Predictions of a model fitted to DFT for real and hypothetical materials:

| compound | symmetry | system | method | remark | result |
|---|---|---|---|---|---|
| CoCuGa2 intermetallic | P4/mmm, no. 123 | - | ML-DFT (r2SCAN) | - | shear modulus G 55 GPa |
| Al0.34Si0.42O0.09H0.15 glass (ρ = 2.982 g/cm³) | - | - | ML-r²SCAN+rVV10 | a learned potential made the glass | formation energy relative to the pure elements -0.20 eV/atom |
| amorphous Al75Ti25 oxide | - | - | ML-DFT (r2SCAN) | a learned potential made the glass | energy of formation (E_form) -3.09 eV/atom |
| YCu4Ge14 | Immm | - | ML-r²SCAN+rVV10, quasi-harmonic to first order | - | r²SCAN orientation-averaged coefficient of linear thermal expansion at 300 K 14.8 10⁻⁶/K |
| strontium lanthanum oxide Sr3La4O9 | Cc, no. 9 | - | ML-DFT (r2SCAN) | - | mh* 4.6 mₑ |
| ML phosphorene contacted by rhenium(0001) | - | - | ML-r²SCAN+rVV10 | - | rigid work of separation 3.81 J/m² |
| BaSr5P2O11 | Pm, no. 6 | - | ML-DFT (r2SCAN) | - | mh* 6.4 mₑ |
| rubidium uranium neptunium selenide Rb2UNpSe6 | Fm-3m, no. 225 | - | ML-hybrid DFT (HSE06) | - | predicted VBM–CBM gap 0.64 eV |
| RbSmO2(0001) with a Ba3Nb2O8(0001) overlayer | - | - | ML-r²SCAN+rVV10 with HSE06 band edges | 4f levels left out | valence-band offset (Ba3Nb2O8 minus RbSmO2) -1.78 eV |
| zirconium(IV) fluoride | P2_1/c, no. 14 | Nb_Zr | ML-hybrid DFT (HSE06) | further charges may be stable | (0/+) donor level above the valence band 5.08 eV |
| ordered Sr0.8Ca0.2S | I4/mmm, no. 139 | T = 300 K | ML-r²SCAN+rVV10 | - | lattice thermal conductivity κl in the absence of isotopic disorder 9.3 W m⁻¹ K⁻¹ |
| scandium iridium phosphide ScIr5P | P4/mmm, no. 123 | - | ML-DFT (r2SCAN) | - | unscreened plasma frequency 5.00 eV |
| Ge0.125Si0.875/Ge0.9375Si0.0625 on a (001) Ge substrate | - | - | ML-HSE06 with spin–orbit coupling | this method failed a lab check | conduction-band offset (Si0.0625Ge0.9375 minus Si0.875Ge0.125) 0.69 eV |
| bilayer of CoC2N2Se2 | - | - | ML-r²SCAN+rVV10 | this method failed a lab check | work of adhesion (Wad) 0.225 J/m² |
| Au3Cu/Ga2AsSb(001) | - | - | ML-r²SCAN with HSE06 band edges | this method failed a lab check | barrier height ΦBn 0.22 eV |
| PrCo6Pt6 | P6/mmm | - | ML-DFT (r2SCAN) | - | unscreened plasma frequency 3.72 eV |